Surrogate-model predictions

| crystal | space group | system | method | result |
|---|---|---|---|---|
| zinc-blende GaP | - | interstitially diffusing W carrying total charge 0 | ML-predicted HSE06 | rate-limiting migration barrier 1.27 eV |
| ZrSiO4 | I41/amd | migration of interstitial antimony, zircon-type, charge +5 | estimated HSE06 | diffusion barrier 1.88 eV |
| TiO2 | - | interstitial F atoms in charge state +1, rutile | ML-predicted r2SCAN | diffusion barrier 1.54 eV |
| SiC | - | In on the C site paired with a C vacancy [-2], 3C | surrogate r2SCAN | diffusion barrier 5.35 eV |